Estimates, from a fitted model

Each compound, then its ML-estimated stiffness coefficient C11 [GPa]
Fe0.92Mn0.08, 210
BaBi2N2O9, 71
Cu0.3Ag0.7, 142
Fe0.99Mg0.01SiO3, 176
Y2SbTb2Pt7, 216
Cu0.98Br0.02, 164
RbBaF3, 71
ZnGe2, 99
LuAg, 115
LaVMo, 124
DyIO4, 149
BaIn2AgSbP2, 102
ScHSe, 176
Mg2Se3Ag2, 81
CdBr [F-43m], 29.5
As0.99BiP0.01, 96
Fe0.8Pd3.2 [Fm-3m], 212
Al0.89In0.11N [P6_3mc], 353
Fe2.14Ge0.86O4, 226
SeF6, 8.9
Mg3Pd5S4O23, 145
Tc3Ni2O8, 296
Ho2Sn2S7, 106
Ti0.49V0.51, 150